Compound & Symmetry & Case & Method & Remark & Result \\
\hline
Si$_{0.96}$Mg$_{0.04}$O$_{1.52}$N$_{0.29}$ glass & - & - & ML-HSE06 & a learned potential made the glass & estimated gap with tail states 5.00 eV \\
ordered Pd$_3$Al$_{1.5}$In$_{0.5}$ & R$\bar{3}$m, rhombohedral & (10$\bar{1}$4)-oriented surface & ML-BEEF-vdW, on RPBE's structures & - & adsorption energy of OH by BEEF-vdW -0.67 eV \\
Ba$_{31}$Ge$_{30}$As$_{39}$ glass (at.%) & - & - & ML-r²SCAN+rVV10 & a learned potential made the glass & formation energy -0.65 eV/atom \\
Sc2Co3Pt & Fm-3m & - & ML-r2SCAN & - & plasma frequency 2.96 eV \\
Sc$_3$AsSe$_3$ & I4$_1$32, cubic & (100)-oriented surface & ML-r2SCAN & - & ionization potential 5.10 eV \\
Er$_3$Si$_5$ in contact with 3C-SiC (110) & - & - & ML-r²SCAN with HSE06 band edges & this method failed a lab check; 4f levels left out & electron barrier 0.54 eV \\
Hf$_3$Sn$_2$S$_3$ & I4/mmm, tetragonal & (103)-oriented surface & ML-r²SCAN+rVV10 & - & work function 4.21 eV \\
C10H12N2SnO6 & C2/c & - & ML-HSE06 & - & estimated band gap 4.43 eV \\
YPt$_4$B & Ibam, orthorhombic & - & ML-r2SCAN & - & plasma frequency 4.14 eV \\
Ca2ZrCrC2N2 & P63/mmc & - & ML-r2SCAN & - & formation energy -0.86 eV/atom \\
interface of AgNbO$_3$ with KTaO$_3$ on NaSbO$_3$(001) & - & - & an ML model of a dielectric-dependent hybrid + SOC & this method failed a lab check & electron barrier from the first layer into the second 0.58 eV \\
Si$_{0.42}$Al$_{0.29}$Ta$_{0.29}$O$_{1.66}$N$_{0.23}$ glass & - & - & ML-r2SCAN & a learned potential made the glass & estimated gap with tail states 3.05 eV \\
InAu$_4$H$_3$Se & P2$_1$/m, monoclinic & - & ML-r2SCAN & - & bulk modulus 39.6 GPa \\
CoNi$_2$ & R$\bar{3}$m, rhombohedral & - & ML-PBEsol & - & shear modulus 108 GPa \\
CuMnGeS$_4$ & Imma, orthorhombic & - & ML-r2SCAN & without LO-TO splitting & highest zone-center phonon 376 cm-1 \\
Sb$_{11}$B$_{29}$S$_{60}$ glass (at.%) & - & - & ML-r²SCAN+rVV10 & a learned potential made the glass & density 2.64 g/cm³ \\